Approximate values: calculated results with some random noise added.

The approximate hybrid DFT (HSE06) number for the association energy for neutral pair from neutral constituents (energy cost of separating the pair) of Ga on Si's site next to Si on C's site in 4H-SiC (P63mc) (remark: Ga_Si–Si_C can rearrange into a lower defect) is 0.80 eV.
This section concerns a pair made of Al incorporated on the Sc sublattice and Al incorporated on the Sc sublattice in bixbyite scandium oxide, whose association energy for neutral pair from neutral constituents (energy cost of separating the pair) in approximate hybrid DFT (HSE06) is 0.36 eV.
For the association energy for neutral pair from neutral constituents (energy cost of separating the pair) for a pair made of Si incorporated on the In sublattice and O incorporated on the P sublattice in InP (indium phosphide), the approximate hybrid DFT (HSE06) value is about 0.5 eV.
Approximate hybrid DFT (HSE06) puts the association energy for neutral pair from neutral constituents (energy cost of separating the pair) for a pair made of S incorporated on the O sublattice and Ge incorporated on the Si sublattice in quartz (silica) (P3_221) at 0.51 eV.
Estimated association energy for neutral pair from neutral constituents (energy cost of separating the pair) for a pair made of H in an interstitial position and a Si antisite on the N site in β-silicon nitride (P6_3/m) (approximate hybrid DFT (HSE06)): about 3.24 eV.
In the case of a pair made of H in an interstitial position and a P vacancy in GaP (gallium phosphide) (remark: v_P–H_i can rearrange into a lower defect; v_P can rearrange into a lower defect), the association energy for neutral pair from neutral constituents (energy cost of separating the pair) from approximate hybrid DFT (HSE06) is 2.9 eV.
The approximate hybrid DFT (HSE06) prediction for the association energy for neutral pair from neutral constituents (energy cost of separating the pair) of a pair made of H in an interstitial position and C incorporated on the O sublattice in monoclinic gallium oxide is 1.45 eV.
Approximate hybrid DFT (HSE06) predicts the association energy for neutral pair from neutral constituents (energy cost of separating the pair) for Mg on Si's site next to interstitial Na in alpha-quartz SiO2 (P3221) (remark: the host may rearrange around Mg_Si(0)) to be about 7.33 eV.
The approximate hybrid DFT (HSE06) number for the association energy for neutral pair from neutral constituents (energy cost of separating the pair) of a pair made of an O self-interstitial and Al incorporated on the Ga sublattice in β-gallium oxide is about -0.1 eV.
Next is a pair made of a Ga vacancy and Sn incorporated on the In sublattice in CuAu-I ordered GaInAs2 (P-4m2, chemically ordered alloy) (remark: Sn_In–v_Ga can rearrange into a lower defect; v_Ga can rearrange into a lower defect), where approximate hybrid DFT (HSE06) puts the association energy for neutral pair from neutral constituents (energy cost of separating the pair) at 0.57 eV.
Density functional theory with approximate hybrid DFT (HSE06) puts the association energy for neutral pair from neutral constituents (energy cost of separating the pair) for a pair made of H in an interstitial position and C incorporated on the Ga sublattice in GaN (gallium nitride) at 3.5 eV.
The association energy for neutral pair from neutral constituents (energy cost of separating the pair) that approximate hybrid DFT (HSE06) assigns to a pair made of La incorporated on the Hf sublattice and Al incorporated on the Hf sublattice in monoclinic hafnium oxide (remark: the host may rearrange around Al_Hf–La_Hf(0)) is 1.6 eV.
